# Estimates from a network trained on simulations for materials that may not exist

Pd2Ge on AlGaSb2(001) by ML-r2SCAN meta-GGA => γ_int 0.35 J/m2
NbTe2 on F-terminated diamond(001) by ML-r2SCAN meta-GGA => γ_int -3.09 J/m2
LaZn₄ on an InGaAs₂ (001) substrate by ML-r2SCAN meta-GGA => γ_int -0.41 J/m2
ScPd₂Ga on an In₂AsP (001) substrate by ML-r2SCAN meta-GGA => γ_int 0.27 J/m2